an ML model of a learned potential predicts that non-crystalline AlSiYOx (Al:Si:Y = 50:43:7) has a mass density (ρ) of 2.72 g cm⁻³.

an ML model of a learned potential gives amorphous As52S48 a mass density (ρ) of 3.27 g cm⁻³.

an ML model of a learned potential gives non-crystalline Ga–Ge–Te (15 at.% Ga, 22 at.% Ge and 63 at.% Te) a mass density (ρ) of 5.26 g cm⁻³.

an ML model of a learned potential gives non-crystalline MgYSiOx (Mg:Y:Si = 61:23:16) a mass density (ρ) of 3.59 g cm⁻³.

an ML model of a learned potential predicts that non-crystalline Ge–Si–As–Se (20 at.% Ge, 16 at.% Si, 10 at.% As and 54 at.% Se) has a mass density (ρ) of 3.89 g cm⁻³.

an ML model of a learned potential gives non-crystalline SiYTiOx (Si:Y:Ti = 48:45:7) a mass density (ρ) of 3.74 g cm⁻³.

an ML model of a learned potential gives non-crystalline Si-Ta-Al-O-N (cation ratio Si:Ta:Al = 43:31:26, N/(N+O) = 0.07) a mass density (ρ) of 4.03 g cm⁻³.

an ML model of a learned potential predicts that non-crystalline Si-Y-La-O-N (cation ratio Si:Y:La = 66:19:15, N/(N+O) = 0.34) has a mass density (ρ) of 3.88 g cm⁻³.